(1 1 0)-oriented Zr3TiV2SnO5 surface (Pm-3m) by ML-r2SCAN+rVV10 -> work function 3.31 eV
TiNbN (P4/mmm), (101) surface by ML-DFT-r2SCAN -> work function 3.41 eV
(2 1 0)-oriented Ba2Na3Y15O5 surface (Pm-3m) by ML-DFT-r2SCAN -> work function 2.82 eV
(1 1 0)-oriented Ag5Si2 surface (C2/c) by ML-RPBE -> work function 4.14 eV
(0 1 2)-oriented Au2RuTe3 surface (Pca21) by ML-r2SCAN+rVV10 -> work function 4.83 eV
(0001)-oriented Ru6O surface (P-31c) by ML-DFT-r2SCAN -> work function 5.67 eV
(1 1 0)-oriented Nb6WGa surface (Pm-3) by ML-DFT-r2SCAN -> work function 3.87 eV
(1 0 2)-oriented CeZr2Sn2 surface (I4/mmm) by ML-DFT-r2SCAN -> work function 3.62 eV
(1 0 1)-oriented BaCo2P2 surface (I4/mmm) by ML-DFT-r2SCAN -> work function 3.95 eV
HfIr5Ga2 (I4/mmm), (104) surface by ML-r2SCAN+rVV10 -> work function 4.92 eV
(0 0 1)-oriented LaMg2Ni surface (Cmcm) by ML-DFT-PBEsol -> work function 3.33 eV
(0 1 0)-oriented Th2RhV2 surface (Cmcm) by ML-DFT-PBEsol -> work function 3.01 eV
(01-15)-oriented NiScRh4Ga2 surface (R-3m) by ML-DFT-r2SCAN -> work function 4.15 eV
(0 2 1)-oriented Ba2Pd5Sn3 surface (Ibam) by ML-DFT-r2SCAN -> work function 3.38 eV
(1 1 2)-oriented Sr3Mg4Pd4 surface (Immm) by ML-DFT-r2SCAN -> work function 3.10 eV
(01-12)-oriented NiIn2Sb3 surface (P3) by ML-DFT-r2SCAN -> work function 4.38 eV
(1 1 0)-oriented AcB2Ga4 surface (P42/mnm) by ML-DFT-r2SCAN -> work function 3.47 eV
Tb4CuTe3 (Cmmm), (010) surface by ML-DFT-r2SCAN -> work function 3.32 eV
CaSrGe3 (Fmmm), (101) surface by ML-DFT-r2SCAN -> work function 3.37 eV
Zr4TaC4N (I4/m), (101) surface by ML-DFT-r2SCAN -> work function 2.94 eV
(1 1 2)-oriented YMn2Ga5 surface (I4/mmm) by ML-DFT-r2SCAN -> work function 3.98 eV
(3 0 1)-oriented TbMo2Al4 surface (I4/mmm) by ML-DFT-r2SCAN -> work function 3.94 eV
(20-21)-oriented LaPt5 surface (P6/mmm) by ML-DFT-r2SCAN -> work function 4.33 eV
(10-10)-oriented Co2Ge surface (P63/mmc) by ML-DFT-r2SCAN -> work function 4.69 eV